Estimates, from a fitted model

Columns: ML-estimated elastic constant C33 [GPa]; ML-estimated Debye temperature θ_D [kelvin]; ML-estimated bulk modulus [GPa]; ML-estimated Young's modulus [GPa]
Dy2FeRh4Ge2 is 240 300 156 171
La1.94Sr0.06CuO4 is 250 409 137 182
KCoCl3 is 42 212 22.1 25.8
LaB2Pd2C is 250 375 171 169
PrPt3 is 260 242 165 167
rhenium monocarbide is 900 570 417 571